# Approximate values from a learned model for real and hypothetical materials

When hexagonal Zr2Mn3Si (space group No. 194) is calculated with ML-DFT-r2SCAN, the bulk modulus K is 97 GPa.